formula, method, remark, dens. [g/cm3]
a-Sn0.16Ge0.4Sb0.25Te0.19, ML-r2SCAN+rVV10, a learned potential made the glass, 5.87
amorphous Ag28Sb14Se58, ML-r2SCAN+rVV10, a learned potential made the glass, 6.21